- Co8Pt3(113) (C2/m): ML-r²SCAN surface energy σ 2.00 J/m²
- CdGa2GeAs4(001) (I-42m): ML-r²SCAN+rVV10 surface energy σ 0.90 J/m²